Output of a DFT surrogate for possibly hypothetical materials (not simulated directly).

We ran ML-r²SCAN, quasi-harmonic to first order on Mn5Ge2 (space group Ibam, orthorhombic) and found that its r²SCAN orientation-averaged coefficient of linear thermal expansion at 300 K is 17 ppm/K. When a Mg4Hf3O10(001) slab (space group Pbca, orthorhombic) is calculated with ML-r2SCAN, the specific surface energy is 1.3 J/m².